Rough figures, taken from calculations and perturbed at random

monoclinic HfO2 (P21/c), extra N atom between lattice sites next to Ta substituting for Hf by approximate HSE06 (remark: Ta_Hf–N_i can rearrange into a lower defect) -> transition level above valence band (+3/+2) 1.36 eV